Estimates, from a fitted model

# ML-estimated Young modulus [GPa]
Ti0.4V0.6C = 480
Ti0.48Nb0.52C = 504
Ti3Si0.45Ge0.55C2 = 320
LuV3H6O6 = 140
Pt0.7Rh0.3 = 230
Al2Co3Sb3Ir3 = 170
Hf1.9Tb0.1SnSi = 170
AgMn2GaTe4 = 39
Fe0.28Ni0.72 = 220
Ce0.97La0.03Ni5 = 180
SmSnIO6 = 110
Fe2MnSi0.5Pt0.5 = 210
Ta0.33Fe0.335Al0.2513Si0.0838 = 270
TaCr2AsO8 = 250
ReSn6O8 = 60
Ta3Mn7 = 250
Pr6Fe23 = 110
Nb7.98Fe5.02 = 230
TiP4CO4 = 49
Ca6ErGa3Ge3C3 = 100
Ta0.56Fe0.44 = 260
Ti0.3W0.7C = 521
FeRu3 = 400
Ti2Fe3Hf2N3 = 290
W0.247Zr0.0225Hf0.7275Nb0.003B0.97 = 430
AlRuVO6 = 160
C2Mo2Sn = 260
Ag2Se0.93S0.07 = 33
Ti0.49Nb0.51C = 503
AlFe3N = 330
B3SbO7 = 120
Sm2BaAl2S7 = 73